Values estimated by a neural network for known or invented materials (not calculations)

We ran ML-r²SCAN on Sr4Ca4Hg3Au17 (space group R-3m, rhombohedral) and found that its E_f is -0.7 eV/atom.
We ran ML-r2SCAN+rVV10 with HSE06 band edges on the In(001)–phosphorene monolayer interface (remark: this method failed a lab check) and found that its n-SBH is 0.3 eV.